# Estimates from a network trained on simulations for possibly hypothetical materials

We ran ML-HSE06 + spin-orbit coupling on InAs0.1875P0.8125/In0.75Al0.125Ga0.125As on In0.1875Ga0.8125Sb(110) (remark: this method failed a lab check) and found that its electron barrier from the first layer into the second is -0.15 eV.
We ran ML-r2SCAN with HSE06 band edges on a Sb vacancy defect in triclinic GaSb (space group P-1, No. 2) (remark: further charges may be stable) and found that its transition level above valence band (+1/0) is 0.19 eV.